# Surrogate-model predictions for real and hypothetical materials (not simulated directly)

The (001) facet of tetragonal Y₃Al₂Fe₅Ni₁₀ (space group #132) was studied in ML-r2SCAN, where its vacuum work function equals 3.57 eV.